Values estimated by a neural network for known or invented materials (not calculations):

ML-r2SCAN meta-GGA predicts that MgC₄S₂O₁₀ (P4̄, #81) has a mean lattice thermal conductivity with one isotope of each element at 300 K by the Boltzmann equation in r2SCAN of 1.89 W/(m K).
ML-r2SCAN with HSE06 band edges gives the molybdenum self-interstitial (Moᵢ) in MoGaO₄ (C2/m, #12) (under the most favorable growth conditions for the defect) (remark: further charges may be stable) a formation energy with Fermi level in mid gap of 1.94 eV.
an ML model of the study of a defect (r2SCAN, against HSE06's band edges) gives a silicon-for-aluminum substitution (Si_Al) in AlZn₂O₂N (Cmc2₁, #36) (remark: further charges may be stable) a defect's formation energy in mid-gap, under the growth that favours it of -0.63 eV.
an ML model of the study of adsorption in HSE06 (starting from r2SCAN's structures) predicts that the (102) surface of CdIn2SnN4 (I-42m) has an adsorption energy of H by HSE06 of -1.38 eV.
ML-r2SCAN meta-GGA gives Ga₂Y₄O₉ (P1, #1) an electronic permittivity of 3.61.
ML-r2SCAN meta-GGA gives SrSbGa6 (P4/mmm) a plasma frequency of 5.18 eV.
ML-DD-RSH-CAM predicts that a copper monovacancy (V_Cu) in Cu₂Fe₂CdBaGeS₈ (P1, #1) (remark: further charges may be stable) has a transition level above valence band (0/-1) of 0.57 eV.
ML-HSE06 hybrid DFT gives Ba2VSnBi2O4F11 (P21/c) an electronic permittivity of 2.94.